| Compound | Method | Remark | Rigid work of separation [J/m²] |
|---|---|---|---|
| crystalline Ti3ZrC4 on amorphous ZrO2 | ML-DFT-r2SCAN | a learned potential made the glass | 2.1 |
| Al2O3–CdTc interface | ML-DFT-r2SCAN | a learned potential made the glass | 0.6 |
| HfO2–crystalline W3Zr interface | ML-DFT-r2SCAN | a learned potential made the glass | 3.5 |
| HfO2–crystalline Pd interface, with 7 interfacial O atoms per nm² | ML-DFT-r2SCAN | a learned potential made the glass | 1.8 |